- Sr$_4$Ta$_2$O$_9$ (P6$_3$/m), europium-for-strontium substitution (Eu$_{Sr}$), growth conditions most conducive to defect formation: ML-r²SCAN with HSE06 band edges (remark: further charges may be stable) defect formation energy at mid-gap -0.35 eV
- AsS$_2$ (P2$_1$), polonium-for-sulfur substitution (Po$_{S}$), growth conditions most conducive to defect formation: ML-r²SCAN+rVV10 with HSE06 band edges (remark: further charges may be stable) defect formation energy at mid-gap 0.77 eV
- Cu$_2$MgSiSe$_3$S (Cm), aluminum-for-silicon substitution (Al$_{Si}$): an ML model of the study of a defect (r²SCAN, against HSE06's band edges) (remark: further charges may be stable) defect formation energy E$_f$ (E$_F$ at midgap, most favorable chemical potentials) 0.05 eV
- ordered Hg$_{0.25}$Zn$_{0.75}$Se (Pmn2$_1$), silver-for-zinc substitution (Ag$_{Zn}$), growth conditions most conducive to defect formation: ML-r²SCAN+rVV10 with HSE06 band edges (remark: further charges may be stable) defect formation energy at mid-gap 0.37 eV
- FeSbS (P21/c), P on S's site, in the growth that favours it most: ML-r²SCAN with HSE06 band edges (remark: further charges may be stable) defect formation energy at mid-gap 0.36 eV
- Cu2CdSiTe2S2 (Fmm2), N on S's site, in the growth that favours it most: ML-r²SCAN with HSE06 band edges (remark: further charges may be stable) defect formation energy at mid-gap 2.67 eV
- LaTaO$_3$(TeO$_3$) (P$\bar{1}$), missing tellurium atom (v$_{Te}$), growth conditions most conducive to defect formation: ML-r²SCAN with HSE06 band edges (remark: further charges may be stable) defect formation energy at mid-gap 3.37 eV
- potassium metaphosphate (P2$_1$/c), bismuth-for-oxygen substitution (Bi$_{O}$), growth conditions most conducive to defect formation: ML-r²SCAN with HSE06 band edges (remark: further charges may be stable) defect formation energy at mid-gap 2.76 eV
- ordered GaAs$_{0.75}$P$_{0.25}$ (Pmm2), arsenic interstitial (As$_{i}$), growth conditions most conducive to defect formation: ML-r²SCAN+rVV10 with HSE06 band edges (remark: further charges may be stable) defect formation energy at mid-gap 3.62 eV
- ordered W$_{0.5}$Mo$_{0.5}$SeS (P$\bar{6}$m2), interstitial hydrogen (H$_{i}$): an ML model of the study of a defect (r²SCAN+rVV10, against HSE06's band edges) (remark: further charges may be stable) defect formation energy E$_f$ (E$_F$ at midgap, most favorable chemical potentials) 1.35 eV
- AgCuInGaTe$_4$ (I$\bar{4}$), interstitial nitrogen (N$_{i}$): an ML model of the study of a defect (r²SCAN+rVV10, against HSE06's band edges) (remark: further charges may be stable) defect formation energy E$_f$ (E$_F$ at midgap, most favorable chemical potentials) 3.65 eV
- Li$_8$Th$_3$ZrTe$_{12}$ (C2), magnesium-for-lithium substitution (Mg$_{Li}$), growth conditions most conducive to defect formation: ML-r²SCAN+rVV10 with HSE06 band edges (remark: further charges may be stable) defect formation energy at mid-gap -0.12 eV
- ordered BeSnAs$_{1.5}$P$_{0.5}$ (C2), carbon-for-arsenic substitution (C$_{As}$), growth conditions most conducive to defect formation: ML-r²SCAN with HSE06 band edges (remark: further charges may be stable) defect formation energy at mid-gap 2.16 eV
- ordered Ga$_{0.25}$Al$_{1.75}$Te$_3$ (P6$_3$22), missing aluminum atom (v$_{Al}$), growth conditions most conducive to defect formation: ML-r²SCAN with HSE06 band edges (remark: further charges may be stable) defect formation energy at mid-gap 1.32 eV
- InGeTe$_3$ (P$\bar{3}$1m), magnesium-for-indium substitution (Mg$_{In}$), growth conditions most conducive to defect formation: ML-r²SCAN+rVV10 with HSE06 band edges (remark: further charges may be stable) defect formation energy at mid-gap 0.45 eV
- ZnSnSbAs (Cc), aluminum-for-zinc substitution (Al$_{Zn}$), growth conditions most conducive to defect formation: ML-r²SCAN+rVV10 with HSE06 band edges (remark: further charges may be stable) defect formation energy at mid-gap 0.49 eV
- orthorhombic copper zinc silicon selenide, missing copper atom (v$_{Cu}$), growth conditions most conducive to defect formation: ML-r²SCAN with HSE06 band edges (remark: further charges may be stable) defect formation energy at mid-gap -0.13 eV
- AuInHfO5 (C2/c), O vacancy, in the growth that favours it most: ML-r²SCAN with HSE06 band edges (remark: further charges may be stable) defect formation energy at mid-gap 2.05 eV
- ordered SrHf$_{0.5}$Zr$_{0.5}$O$_3$ (P2$_1$/c), interstitial sodium (Na$_{i}$): an ML model of the study of a defect (r²SCAN, against HSE06's band edges) (remark: further charges may be stable) defect formation energy E$_f$ (E$_F$ at midgap, most favorable chemical potentials) 1.07 eV
- BaCu$_6$Ge$_2$S$_8$ (Pbcm), gallium-for-germanium substitution (Ga$_{Ge}$), growth conditions most conducive to defect formation: ML-r²SCAN with HSE06 band edges (remark: further charges may be stable) defect formation energy at mid-gap -0.08 eV
- CuV2AlSe4 (I-4), B on Cu's site, in the growth that favours it most: ML-r²SCAN+rVV10 with HSE06 band edges (remark: further charges may be stable) defect formation energy at mid-gap 2.68 eV
- moskvinite-(Y) (KNa$_2$YSi$_6$O$_{15}$), interstitial tin (Sn$_{i}$), growth conditions most conducive to defect formation: ML-r²SCAN with HSE06 band edges (remark: further charges may be stable) defect formation energy at mid-gap 2.68 eV
- C$_6$H$_{12}$O (Pc), boron-for-carbon substitution (B$_{C}$): an ML model of the study of a defect (r²SCAN+rVV10, against HSE06's band edges) (remark: further charges may be stable) defect formation energy E$_f$ (E$_F$ at midgap, most favorable chemical potentials) 3.00 eV
- chalcopyrite zinc tin antimonide, lithium-for-zinc substitution (Li$_{Zn}$), growth conditions most conducive to defect formation: ML-r²SCAN+rVV10 with HSE06 band edges (remark: further charges may be stable) defect formation energy at mid-gap 0.34 eV